# Approximate values from a learned model for real and hypothetical materials

## Nb2PtSi2 (space group C2/m), (20-1) surface
ML-r²SCAN results
work function: 4.40 eV

## AgO2Zr2 (01-18) surface (space group R-3m, No. 166)
ML-r²SCAN results
work function: 3.20 eV

## C2OsSr2 (101) surface (space group Pnma, No. 62)
ML-r²SCAN results
work function: 2.04 eV

## Pt2RbSi (102) surface (space group Pmna, No. 53)
ML-r²SCAN results
work function: 3.01 eV

## GaPd8 (211) surface (space group I4/mmm, No. 139)
ML-r²SCAN results
work function: 4.79 eV

## OTa6 (113) surface (space group C2/m, No. 12)
ML-r²SCAN results
work function: 4.44 eV

## Er4Si3 (100) surface (space group I-43d, No. 220)
ML-r²SCAN results
work function: 3.23 eV

## CoCu2Tm6 (10-10) surface (space group P-62m, No. 189)
ML-r2SCAN+rVV10 results
work function: 3.18 eV

## Hf2IrRu (10-10) surface (space group P63mc, No. 186)
ML-r²SCAN results
work function: 3.85 eV

## Y9Sc2Te8 (space group R-3m), (0001) surface
ML-r2SCAN+rVV10 results
work function: 3.58 eV

## Hf2Rh (101) surface (space group Pnnm, No. 58)
ML-r²SCAN results
work function: 3.86 eV

## Os2SbV (211) surface (space group Fm-3m, No. 225)
ML-r²SCAN results
work function: 4.39 eV

## Cu3Y4Zn (111) surface (space group Pmmm, No. 47)
ML-r²SCAN results
work function: 3.10 eV

## AlC2Mn2Th (10-13) surface (space group P-3m1, No. 164)
ML-r2SCAN+rVV10 results
work function: 3.53 eV

## Pd5Te2Y2 (201) surface (space group P4/mmm, No. 123)
ML-r²SCAN results
work function: 4.01 eV

## Ag2PdSr (105) surface (space group I4/mmm, No. 139)
ML-r²SCAN results
work function: 2.95 eV

## NiTi (space group Pnma), (011) surface
ML-r²SCAN results
work function: 3.80 eV

## MgGe8Y6 (space group P2/m), (102) surface
ML-r²SCAN results
work function: 3.76 eV

## Mg2NPa3 (310) surface (space group P4132, No. 213)
ML-r2SCAN+rVV10 results
work function: 3.37 eV

## ZnZr3 (211) surface (space group Pm-3n, No. 223)
ML-r²SCAN results
work function: 3.60 eV

## Fe2Ge2Mn2TaTi (110) surface (space group Pm, No. 6)
ML-GGA-PBEsol results
work function: 4.22 eV

## Co4Fe3Hf (101) surface (space group P4/mmm, No. 123)
ML-GGA-PBEsol results
work function: 4.19 eV

## AlLi3 (121) surface (space group Pmmn, No. 59)
ML-r2SCAN+rVV10 results
work function: 3.31 eV

## Cu6In6La (101) surface (space group Immm, No. 71)
ML-r²SCAN results
work function: 4.05 eV

## Ce2HgO4 (301) surface (space group I4/mmm, No. 139)
ML-r²SCAN results
work function: 4.06 eV

## AuBa2GaRh (001) surface (space group P4/nmm, No. 129)
ML-r²SCAN results
work function: 2.20 eV

## AlSnAs (space group C2), (100) surface
ML-r2SCAN+rVV10 results
work function: 4.60 eV

## La2Ru2Sn3 (111) surface (space group P-1, No. 2)
ML-GGA-PBEsol results
work function: 3.51 eV

## C4NbZr3 (01-12) surface (space group R-3m, No. 166)
ML-r²SCAN results
work function: 3.14 eV

## Mg4RhPt2 (space group R-3m), (01-12) surface
ML-r²SCAN results
work function: 3.76 eV

## Ca3Be2ZnSi3 (space group Cmcm), (310) surface
ML-r²SCAN results
work function: 3.69 eV

## Sc4RhAgAu2 (space group R-3m), (11-20) surface
ML-r²SCAN results
work function: 3.71 eV